Surrogate-model predictions for materials that may not exist (not simulated directly).

When an InGaSb (In content 31.25%)/AlAsSb (Sb content 75%) heterostructure (substrate: InAs(001)) is calculated with ML-HSE06 + spin-orbit coupling (remark: this method failed a lab check), the conduction-band edge of the second layer above that of the first layer is 0.38 eV.

When InAs/In0.0625Al0.5625Ga0.375As0.4375Sb0.5625 on InP(001) is calculated with ML-HSE06 + spin-orbit coupling (remark: this method failed a lab check), the conduction-band edge of the second layer above that of the first layer is 1.20 eV.

When an In<sub>0.0625</sub>Al<sub>0.3125</sub>Ga<sub>0.625</sub>As<sub>0.25</sub>P<sub>0.75</sub>/AlAs heterostructure (substrate: AlAs<sub>0.375</sub>P<sub>0.625</sub>(001)) is calculated with ML-HSE06 + spin-orbit coupling (remark: this method failed a lab check), the conduction-band edge of the second layer above that of the first layer is -0.25 eV.

When Al0.4375Ga0.5625P0.6875Sb0.3125/AlAs0.5P0.5 on InP(001) is calculated with ML-HSE06 + spin-orbit coupling (remark: this method failed a lab check), the conduction-band edge of the second layer above that of the first layer is -0.20 eV.

When a SiGe (Ge content 25%)/SiGe (Ge content 96.875%) heterostructure (substrate: GaAs(110)) is calculated with ML-HSE06 + spin-orbit coupling (remark: this method failed a lab check), the conduction-band edge of the second layer above that of the first layer is 0.31 eV.

We ran ML-HSE06 + spin-orbit coupling on a Si<sub>0.34375</sub>Ge<sub>0.625</sub>Sn<sub>0.03125</sub>/In<sub>0.75</sub>Al<sub>0.125</sub>Ga<sub>0.125</sub>P heterostructure (substrate: GaAs(001)) (remark: this method failed a lab check) and found that its conduction-band edge of the second layer above that of the first layer is 0.12 eV.

When Al0.5625Ga0.4375Sb/GaAs0.8125Sb0.1875 on In0.8125Ga0.1875As(001) is calculated with ML-HSE06 + spin-orbit coupling (remark: this method failed a lab check), the conduction-band edge of the second layer above that of the first layer is -0.92 eV.

We ran ML-HSE06 + spin-orbit coupling on a ZnSTe (Te content 75%)/AlAsSb (Sb content 68.75%) heterostructure (substrate: GaSb(001)) (remark: this method failed a lab check) and found that its conduction-band edge of the second layer above that of the first layer is 0.16 eV.

When a GaAsSb (Sb content 87.5%)/In<sub>0.375</sub>Ga<sub>0.625</sub>As<sub>0.5625</sub>Sb<sub>0.4375</sub> heterostructure (substrate: InAs(001)) is calculated with ML-HSE06 + spin-orbit coupling (remark: this method failed a lab check), the conduction-band edge of the second layer above that of the first layer is -0.40 eV.

We ran ML-HSE06 + spin-orbit coupling on an Al<sub>0.0625</sub>Ga<sub>0.9375</sub>As<sub>0.5625</sub>Sb<sub>0.4375</sub>/AlAsSb (Sb content 62.5%) heterostructure (substrate: InAs(001)) (remark: this method failed a lab check) and found that its conduction-band edge of the second layer above that of the first layer is 0.63 eV.

When an AlAsSb (Sb content 6.25%)/In<sub>0.0625</sub>Ga<sub>0.9375</sub>As<sub>0.625</sub>Sb<sub>0.375</sub> heterostructure (substrate: GaAs(001)) is calculated with ML-HSE06 + spin-orbit coupling (remark: this method failed a lab check), the conduction-band edge of the second layer above that of the first layer is 0.01 eV.

When GaAs0.875P0.125/GaAs on In0.25Ga0.75As(001) is calculated with ML-HSE06 + spin-orbit coupling (remark: this method failed a lab check), the conduction-band edge of the second layer above that of the first layer is -0.07 eV.